Surrogate-model predictions for real and hypothetical materials (not simulated directly):

* bcc Ca, isolated Sc impurity: ML-r2SCAN heat of solution from its element 0.87 eV
* Pb3V2O8 in P2_1, #4: ML-r2SCAN+U mean electron effective mass 3.5 m_e
* Fe2CdTe4 in P2_1, #4: ML-r2SCAN predicted band gap 0.61 eV
* Sc2Ti6N(0001) in P-6m2, #187: ML-PBEsol surface energy 1.91 J/m2
* Pm-3m CuAu3(111) on R-3m Bi2Te2Se(0001): ML-r2SCAN+rVV10 (remark: this method failed a lab check) work of separation 0.69 J/m²
* Mg2ZrSn4Te4Au in P-3, #147: ML-r2SCAN phonon-limited resistivity at 300 K 98 μΩ cm
* Ta3IrLa2O12 in P2_1, #4: ML-r2SCAN (remark: without LO-TO splitting) highest zone-center phonon frequency 877 cm-1
* non-crystalline B33Fe43Ti8W16: ML-r2SCAN (remark: a learned potential made the glass) formation energy -0.04 eV/atom
* La0.64Si0.36OxNy glass (N/(N+O) = 0.4): ML-r2SCAN (remark: a learned potential made the glass) predicted gap with tail states 2.81 eV
* Bi2TeS2(100) in Pnma, #62: ML-RPBE adsorption energy of H by RPBE 1.08 eV
* Pt3Sn on amorphous HfO2: ML-r2SCAN (remark: a learned potential made the glass) unrelaxed work of separation 1.09 J/m²
* Heusler AlAu2Sc: ML-r2SCAN plasma frequency 6.32 eV
* K2Se3(010) with a Sb(0001) overlayer: ML-r2SCAN+rVV10 (remark: this method failed a lab check) work of separation 0.34 J/m²
* Zn2HgO3 in Pmn2_1, #31, neutral oxygen-site vacancy (VO), at the O-rich extreme: ML-r2SCAN formation energy 1.66 eV
* LiMg2InSe4 in I-42m, Li on Mg's site, in the growth that favours it most: ML-r2SCAN+rVV10 with HSE06 band edges (remark: further charges may be stable) formation energy with Fermi level in mid gap 0.35 eV
* Co in P6_3/mmc, #194, dilute fluorine substitutional (FCo): ML-r2SCAN+rVV10 heat of solution from its element 0.75 eV
* In0.125Al0.875As0.375P0.625–InGaP (In fraction 0.5) heterointerface grown on GaAs(001): ML-HSE06 + SOC (remark: this method failed a lab check) hole barrier from the first layer into the second -0.22 eV
* BiVTa2Sr2O11 in P-1, #2: ML-r2SCAN, quasi-harmonic to first order mean linear thermal expansion at 300 K by r2SCAN 7.7 10⁻⁶/K
* MgSr2Y6 in C2/m, #12, Y_Sr + Sr_Y antisite pair, charge: 0: ML-r2SCAN energy to exchange two nearby atoms 0.14 eV
* antifluorite K2S(111), from the bulk band edges: ML-HSE06 ionization energy 3.76 eV
* Sr3NaSbO6 in Pnnm, #58: ML-r2SCAN electronic permittivity 3.33
* non-crystalline B37Bi5Co7Ir51: ML-r2SCAN (remark: a learned potential made the glass) density 14.55 g/cm³
* amorphous S93Al7 oxynitride with 31% N: ML-r2SCAN (remark: a learned potential made the glass) predicted gap with tail states 3.00 eV
* a-SiO2/a-HfO2 interface with Ga–Y oxide interlayer (cation ratio 50:50, total cation dose 10.9×10¹⁴ cm⁻²): ML-r2SCAN (remark: a learned potential made the glass; this method failed a lab check; the HfO2 is largely crystalline) threshold shift -0.173 V
* VMo on amorphous ZrO2: ML-r2SCAN (remark: a learned potential made the glass) unrelaxed work of separation 3.23 J/m²
* CdGaIF6 in P321, #150, V_Ga migration, ion charge: 1, path: the easiest: ML-r2SCAN+U on a learned potential's paths migration barrier 1.54 eV
* CaCuF4(101) in I4/mcm, #140: ML-r2SCAN+U+rVV10 surface energy 0.87 J/m2
* Ti8VSi2 in C2/m, (201) surface: ML-r2SCAN work function 3.73 eV
* C10H10Cl2P2Si in P-1, #2: ML-HSE06 predicted band gap 4.31 eV
* KCaP3O9 in P-6c2: ML-r2SCAN (remark: without LO-TO splitting) highest zone-center phonon frequency 1318 cm-1
* ordered Sc0.5Ga0.5N in Pmc2_1, #26, gallium interstitial (Ga_i), at the chemical potential limit most favorable to the defect: ML-r2SCAN with HSE06 band edges (remark: further charges may be stable) formation energy with Fermi level in mid gap 2.96 eV
* amorphous Si38Y35Mg24Ti3 oxide: ML-r2SCAN (remark: a learned potential made the glass) predicted gap with tail states 3.81 eV